# Output of a DFT surrogate

At the ML-r²SCAN level, ZnSe(001) covered by TaGe₂ shows an interface energy of 1.17 J/m².

At the ML-r²SCAN level, CdS(101̄0) covered by Nb₃Ge shows an interface energy of 0.19 J/m².

At the ML-r²SCAN level, AlGaN₂(101̄0) covered by Tb shows an interface energy of -2.12 J/m².

According to ML-r²SCAN, Nb5Sb4 on Ga2AsP(001) has an interface energy of 0.90 J/m².

According to ML-r²SCAN, TaS2 on 3C-SiC(110) has an interface energy of 1.65 J/m².

At the ML-r²SCAN level, Ge(111) covered by Ni₃Ge shows an interface energy of 0.79 J/m².

At the ML-r²SCAN level, AlSb(110) covered by PtSn shows an interface energy of 0.24 J/m².

According to ML-r²SCAN, Ni3Ge on 4H-SiC(0001) has an interface energy of 1.24 J/m².

According to ML-r²SCAN, AlP(001) covered by Ti₃Ga has an interface energy of 0.14 J/m².

According to ML-r²SCAN, Sc3CoC4 on Ga2AsP(110) has an interface energy of -0.01 J/m².

At the ML-r²SCAN level, CdZnTe₂(001) covered by Nb₃Au₂ shows an interface energy of 0.77 J/m².

At the ML-r²SCAN level, GaN(0001̄) covered by MoAl₅ shows an interface energy of -0.71 J/m².

According to ML-r²SCAN, ZnTe(110) covered by TaSn₂ has an interface energy of 0.89 J/m².

At the ML-r²SCAN level, ZrMo2 on Si(110), with segregated Er shows an interface energy of -0.39 J/m².

At the ML-r²SCAN level, 4H-SiC(0001) covered by Nb₃In shows an interface energy of 1.29 J/m².

At the ML-r²SCAN level, AlGaSb₂(001) covered by LaRu₂ shows an interface energy of -1.05 J/m².

According to ML-r²SCAN, InP(110) covered by YAs has an interface energy of 0.26 J/m².

At the ML-r²SCAN level, InGaAs₂(001) covered by PtPb₄ shows an interface energy of 0.59 J/m².

At the ML-r²SCAN level, 4H-SiC(0001) covered by SnP₃ shows an interface energy of 1.44 J/m².

According to ML-r²SCAN, Ge(111) covered by RhIn has an interface energy of 0.48 J/m².

According to ML-r²SCAN, InGaAs₂(110) covered by Ti₂AlN has an interface energy of -0.42 J/m².

According to ML-r²SCAN, AlGaAs₂(001) covered by Ti₃Pt₅ has an interface energy of 0.91 J/m².

At the ML-r²SCAN level, ZnO(0001̄) covered by TiCu shows an interface energy of -3.36 J/m².

According to ML-r²SCAN, CdTe(001) covered by Nb₄N₅ has an interface energy of 1.31 J/m².

At the ML-r²SCAN level, Eu on AlAs(110) shows an interface energy of -2.12 J/m².

According to ML-r²SCAN, InAs(110) covered by VNi₃ has an interface energy of 0.95 J/m².

At the ML-r²SCAN level, AlN(101̄0) covered by V₅Si₃ shows an interface energy of 2.92 J/m².

At the ML-r²SCAN level, Cd₂SeTe(001) covered by Mo₃P shows an interface energy of 1.09 J/m².

According to ML-r²SCAN, BAs(110) covered by Nb₄N₅ has an interface energy of 1.94 J/m².

According to ML-r²SCAN, Rh2Si on Cd2SeTe(001) has an interface energy of 1.16 J/m².

At the ML-r²SCAN level, AlN(0001) covered by Fe₃Ge shows an interface energy of 3.15 J/m².

According to ML-r²SCAN, ZnO(0001) covered by YB₁₂ has an interface energy of -2.03 J/m².